This document contains no calculations or measurements, only machine-learned estimates of what each named method would give. Some random noise has been added.

With the ML-HSE06 functional, the binding energy (neutral pair relative to its separate neutral parts, positive if bound) for one Pt atom in an interstitial position paired with the B-on-C substitution at nearest-neighbour distance in C works out to 5.7 eV.
In the case of wurtzite BeO with vanadium on the Be sublattice sitting right next to interstitial Ta, the binding energy (cost of moving the two defects far apart, all species neutral) from ML-HSE06 is 0.51 eV.
For a defect pair in zinc-blende ZnSe with Sb substituting for Se next to the Na interstitial, the ML-HSE06 binding energy (neutral pair relative to its separate neutral parts, positive if bound) is 2.2 eV.
For reference, the ML-HSE06 binding energy (drop in energy from two distant neutral defects to one neutral pair) for a defect pair in WS2 (P63/mmc) with a single W vacancy next to substitutional Ti on the W site is 0.34 eV.
For an extra C atom on the monolayer and H on the S sublattice side by side in monolayer MoS2, the defect binding energy (pair and separate parts all uncharged, positive means bound) at the ML-HSE06 level of theory is 2.97 eV.
Within the ML-HSE06 approximation, the neutral complex binding energy for the Ti-on-Si substitution with the Hf vacancy as its nearest neighbour in hafnon, HfSiO4 takes the value 2.53 eV.
The ML-HSE06 number for the pair binding energy of In0.5Ga0.5As, with In and Ga in alternate (001) planes (the real alloy is mostly random) with interstitial Hf sitting right next to a single Au atom replacing Ga (remark: all defects neutral) is about 2.2 eV.
In the case of a single Nb atom replacing Al paired with Sb on the O sublattice at nearest-neighbour distance in Al2O3 (C2/m) (remark: all defects neutral), the defect-pair binding energy from ML-HSE06 is 3.7 eV.
The ML-HSE06 data give the complex binding energy (sum of the two neutral formation energies minus that of the neutral pair) for S at a site normally held by O and Ga occupying one Sr site in adjacent positions in the tetragonal SrTiO3 lattice as 2.0 eV.
In ML-HSE06, the pair binding energy (neutral charge states, negative if unbound) associated with the O_i defect immediately neighbouring the As_O substitutional defect in rutile TiO2 is about 3.14 eV.
The ML-HSE06 prediction for the pair binding energy (neutral charge states, negative if unbound) of substitutional Se on the N site and substitutional As on the B site on neighbouring sites in BN (P63/mmc) is 2.16 eV.
According to ML-HSE06, the pairwise binding energy for the first-neighbour pair formed by C substituting for O and a single Co interstitial in hafnon, HfSiO4 (remark: all defects neutral) equals 5.6 eV.
The ML-HSE06 data give the pairwise binding energy for the first-neighbour pair formed by the Sb_N substitutional defect and the N_i defect in β-Si3N4 (remark: all defects neutral) as 0.72 eV.
